Machine-learning estimates for possibly hypothetical materials (not calculations)

Ag2P4Ti9 (No. 127); ML-r²SCAN; specific isochoric heat capacity c_v at T = 298 K: 0.433 kJ/(kg K)
Al2CuGaO5 (No. 62); ML-r²SCAN; specific isochoric heat capacity c_v at T = 298 K: 0.591 kJ/(kg K)
YSc3O6 (R3); ML-r²SCAN; specific isochoric heat capacity c_v at T = 298 K: 0.607 kJ/(kg K)
Ca6VRh5 (P63/mcm); ML-r²SCAN; specific isochoric heat capacity c_v at T = 298 K: 0.354 kJ/(kg K)
F48Mg8MnPu7 (No. 85); ML-r²SCAN; specific isochoric heat capacity c_v at T = 298 K: 0.484 kJ/(kg K)
HfNi4Sb4Zr2 (No. 121); ML-r²SCAN; specific isochoric heat capacity c_v at T = 298 K: 0.238 kJ/(kg K)
germanium dibromide (GeBr2) (No. 164); ML-r2SCAN+rVV10; specific isochoric heat capacity c_v at T = 298 K: 0.316 kJ/(kg K)
KLaO2 (No. 166); ML-r²SCAN; specific isochoric heat capacity c_v at T = 298 K: 0.429 kJ/(kg K)
NaO8P2Sb (No. 15); ML-r²SCAN; specific isochoric heat capacity c_v at T = 298 K: 0.585 kJ/(kg K)
Cu6SiF12 (R-3); ML-r²SCAN; specific isochoric heat capacity c_v at T = 298 K: 0.630 kJ/(kg K)
As4CdGa2Si (No. 121); ML-r2SCAN+rVV10; specific isochoric heat capacity c_v at T = 298 K: 0.315 kJ/(kg K)
Lu3S2Se (No. 164); ML-r²SCAN; specific isochoric heat capacity c_v at T = 298 K: 0.211 kJ/(kg K)
La6PbTe10 (No. 166); ML-r2SCAN+rVV10; specific isochoric heat capacity c_v at T = 298 K: 0.180 kJ/(kg K)
FeInMn2O6 (No. 1); ML-r2SCAN+U; specific isochoric heat capacity c_v at T = 298 K: 0.517 kJ/(kg K)
AgAuBr6Cs2 (No. 139); ML-r2SCAN+rVV10; specific isochoric heat capacity c_v at T = 298 K: 0.234 kJ/(kg K)
Cr4In2Mo5O24V2 (No. 4); ML-r2SCAN+U; specific isochoric heat capacity c_v at T = 298 K: 0.476 kJ/(kg K)